Machine-learning estimates, not calculations

- bismuth ruthenate (111) (Fd3̄m) on Ge₄As₂Te₇(0001) (R3̄m): surrogate r2SCAN+rVV10 (remark: this method failed a lab check: work of separation) work of separation W_sep 0.57 J/m²
- MgPSe₃(0001) (R3̄) on iron(II) fluoride (001) (P4₂/mnm): surrogate r2SCAN+rVV10 work of separation W_sep 0.43 J/m²
- I4/mcm V5Si3(100) on Pnnm OsSb2(110): surrogate r2SCAN+rVV10 (remark: this method failed a lab check: work of separation) work of separation W_sep 2.99 J/m²
- dimolybdenum boride (001) (I4/mcm) on ZrPtGe(101) (Pnma): surrogate r2SCAN+rVV10 work of separation W_sep 4.15 J/m²
- zirconium trialuminide (001) (I4/mmm) on barium titanate (100) (Amm2): surrogate r2SCAN+rVV10 (remark: this method failed a lab check: work of separation) work of separation W_sep 2.41 J/m²
- Im-3m V(100) on P4/nmm BiOBr(001): surrogate r2SCAN+rVV10 (remark: this method failed a lab check: work of separation) work of separation W_sep 0.63 J/m²
- P4/mmm Ba2Nb5O9(001) on P-3m1 Ba5Ta4O15(0001): surrogate r2SCAN+rVV10 (remark: this method failed a lab check: work of separation) work of separation W_sep 1.03 J/m²
- rubidium hexachloroplatinate (100) (Fm3̄m) on hafnium oxide (100) (Pca2₁): surrogate r2SCAN+rVV10 work of separation W_sep 0.31 J/m²
- molybdenum monoboride (001) (I4₁/amd) on Ba₂PCl(101̄4) (R3̄m): surrogate r2SCAN+rVV10 (remark: this method failed a lab check: work of separation) work of separation W_sep 1.46 J/m²
- P6/mmm BaAg5(10-10) on Fm-3m NaH(100): surrogate r2SCAN+rVV10 (remark: this method failed a lab check: work of separation) work of separation W_sep 0.59 J/m²
- RbLuSe₂(0001) (R3̄m) on strontium nitride iodide (0001) (R3̄m): surrogate r2SCAN+rVV10 work of separation W_sep 0.24 J/m²
- P63/mmc Zn(10-10) on Pm-3m HoMg(110): surrogate r2SCAN+rVV10 work of separation W_sep 2.12 J/m²
- palladium(001) in contact with cadmium fluoride (110): surrogate r2SCAN+rVV10 (remark: this method failed a lab check: a work of adhesion's change between two substrates) work of separation W_sep 1.19 J/m²
- I41/amd Mo2N(001) on Fm-3m LaTe(100): surrogate r2SCAN+rVV10 work of separation W_sep 1.41 J/m²
- palladium(111) (Fm3̄m) on vanadium dihydride (110) (Fm3̄m): surrogate r2SCAN+rVV10 work of separation W_sep 3.75 J/m²
- palladium silicide (101̄0) (P6̄2m) on boron(101̄1) (R3̄m): surrogate r2SCAN+rVV10 (remark: this method failed a lab check: work of separation) work of separation W_sep 3.07 J/m²
- tantalum nitride (100) (Fm3̄m) on Mo₃Al₂C(100) (P4₁32): surrogate r2SCAN+rVV10 work of separation W_sep 3.97 J/m²
- lanthanum(0001) (P6₃/mmc) on gallium nitride (110) (F4̄3m): surrogate r2SCAN+rVV10 (remark: this method failed a lab check: work of separation) work of separation W_sep 2.62 J/m²
- Hf₃AlN(001) (Cmcm) on zirconium(0001) (P6₃/mmc): surrogate r2SCAN+rVV10 work of separation W_sep 3.89 J/m²
- P-6m2 NbN(10-12) on Fm-3m ThO2(111): surrogate r2SCAN+rVV10 (remark: this method failed a lab check: work of separation) work of separation W_sep 2.04 J/m²
- Na₄OI₂(001) (I4/mmm) on Ca₃SnO(110) (Pm3̄m): surrogate r2SCAN+rVV10 work of separation W_sep 0.31 J/m²
- calcium carbonate (101̄4) (R3̄c) on tantalum(V) nitride (001) (Cmcm): surrogate r2SCAN+rVV10 work of separation W_sep 1.26 J/m²
- Fm-3m Ag(111) on P-6m2 WC(11-20): surrogate r2SCAN+rVV10 work of separation W_sep 2.59 J/m²
- LiPd(101̄0) (P6̄m2) on copper(111) (Fm3̄m): surrogate r2SCAN+rVV10 work of separation W_sep 3.14 J/m²